Surrogate-model predictions

estimated HSE06 run on beta-Si3N4, tin in place of one silicon atom paired with yttrium on the silicon site (remark: shallow levels aren't counted) finished: thermodynamic charge transition level (0/-1) from the valence band = 1.01 eV
ML-HSE06 run on β-Ga2O3, Li atom occupying a Ga site beside a B atom occupying a Ga site (remark: shallow levels aren't counted) finished: transition level above valence band (0/-1) = 1.43 eV